Machine-learning estimates, not calculations

According to surrogate HSE06, Al at a B site next to As at a B site in bulk hexagonal BN (remark: shallow levels aren't counted) has a ε(-1/-2) measured down from the conduction band edge of 0.54 eV.
According to ML-HSE06, an interstitial Li atom with a single Te atom replacing Si as its nearest neighbour in diamond cubic Si [Fd-3m] (remark: shallow levels aren't counted) has a CBM-referenced depth of ε(+2/+1) of 0.8 eV.
According to surrogate HSE06, cadmium replacing a hafnium atom beside barium in place of one hafnium atom in monoclinic HfO2 (remark: shallow levels aren't counted) has a ε(-2/-3) measured down from the conduction band edge of 3.26 eV.
At the surrogate HSE06 level, a complex of a N atom occupying an As site and a vacant As site in zinc-blende BAs (remark: shallow levels aren't counted) shows a CBM-referenced depth of ε(0/-1) of 0.69 eV.
According to surrogate HSE06, a nearest-neighbor pair of P at a Si site and I replacing an O atom in alpha-quartz SiO2 [P3221] (remark: shallow levels aren't counted) has a +2/0 transition level relative to the CBM (downward) of 3.84 eV.
At the estimated HSE06 level, one C atom in an interstitial position adjacent to H occupying one Ge site in diamond-cubic Ge [Fd-3m] (remark: shallow levels aren't counted) shows a transition level below conduction band (-1/-2) of 0.32 eV.
At the estimated HSE06 level, Ta in place of one Ga atom paired with a Ga_i interstitial in wurtzite GaN [P63mc] (remark: shallow levels aren't counted) shows a charge transition level (+2/+1) below the conduction band minimum of 1.08 eV.
At the ML-estimated HSE06 level, the nearest-neighbour pair of As substituting for O and Na substituting for Al in α-Al2O3 (remark: shallow levels aren't counted) shows a transition level below conduction band (+3/+1) of 6.36 eV.